Values estimated by a neural network for known or invented materials (not calculations).

formula, symmetry, system, theory, remark, result
orthorhombic SbBi3, "Pmm2, No. 25", -, ML-r2SCAN+rVV10, -, ε2^inter(1.5 eV) 58
monoclinic Li(NH3)At, "P2_1, No. 4", -, ML-r2SCAN+SOC, -, energy separation of the spin-split valence bands 3.4 meV
monoclinic Hf7TeO16, "Pc, No. 7", -, ML-DFT (r2SCAN), -, αh 5
cubic Zr3Pd4Bi4, "P-43m, No. 215", -, ML-r2SCAN shifted to the HSE06 gap, -, estimated E_onset − Eg 0.57 eV
orthorhombic KNaCu3O4, "Pmm2, No. 25", -, ML-DFT (r2SCAN), -, energy separation to the next conduction band 0.1 eV
P2Te3, R-3m, -, ML-DFT (r2SCAN), -, "ħω_p (intraband, unscreened) 2.3 eV"
monoclinic CuNi7Pd2, "P2/m, No. 10", -, ML-DFT (r2SCAN), -, ρλ product along the best axis 6.9 ×10⁻¹⁶ Ω m²
"amorphous cobalt-yttrium-magnesium (82 at.% Co, 14 at.% Y and 4 at.% Mg)", -, -, ML-DFT (r2SCAN), a learned potential made the glass, average nearest-neighbor bond length 2.68 Å
rhombohedral HgGa4Sb4S (11-20), "R3m, No. 160", from the bulk band edges, ML-r2SCAN+rVV10, -, E_vac − E_CBM 4.5 eV
monoclinic Li3Sr2SbO6, "C2/m, No. 12", -, ML-r2SCAN shifted to the HSE06 gap, -, lowest photon energy with direct absorption coefficient α_dir ≥ 10 μm⁻¹ 5.9 eV
tetragonal La2Pd4VSi3, "P4_122, No. 91", -, ML-DFT (r2SCAN), -, (ρλ)_max (worst transport axis) 54 ×10⁻¹⁶ Ω m²
KInHfF6, Pmmn, -, ML-r2SCAN shifted to the HSE06 gap, -, Abbe no. 26
HgZnS2, Pmn21, -, ML-r2SCAN+rVV10, -, max. phonon frequency 334 1/cm
tetragonal Ag6CrGeO8, "I4_1/amd, No. 141", at 300 K, ML-DFT (r2SCAN), -, mode-heat-capacity-weighted average anharmonic linewidth as a percentage of frequency 6.1
BaZn2O3, Immm, V on Zn's site, ML-hybrid DFT (HSE06), further charges may be stable, charge-state transition level (0/+) under the CBM 0.4 eV
monoclinic Ba3Al2Si4, "C2/m, No. 12", -, ML-DFT (r2SCAN), -, B/G ratio 1.3
Y3Pd8Co, R-3m, -, ML-DFT (r2SCAN), -, (ρλ)_max (worst transport axis) 27 ×10⁻¹⁶ Ω m²
R-3c NdAlO3(11-20) on P-3m1 Pr2O2S(01-11), -, -, ML-r2SCAN+rVV10, -, shortest nearest-neighbor distance across the interface 2.1 Å
monoclinic Ra2Y2O5, "C2/m, No. 12", -, ML-DFT (r2SCAN), -, elastic constant C66 45 GPa
bcc W (110) contact on tetragonal CdSnP2 (100), -, -, ML-r2SCAN+rVV10 with HSE06 band edges, this method failed a lab check, φBp 0.7 eV
BaAm4Mn3V4O16, P-1, -, ML-r2SCAN+U, -, ε2^inter(0.5 eV) 8
orthorhombic PtGe2 (010) with a cubic SrO (100) overlayer, -, -, ML-r2SCAN+rVV10, -, shortest nearest-neighbor distance across the interface 1.9 Å
triclinic Gd3La5O12, "P1, No. 1", -, ML-DFT (r2SCAN), -, energy difference from the first conduction band to the next with the same spin 0.4 eV
monoclinic C8H4K2O4, "P2_1/c, No. 14", -, ML-r2SCAN+SOC, -, SOC-induced conduction-band spin splitting 0 meV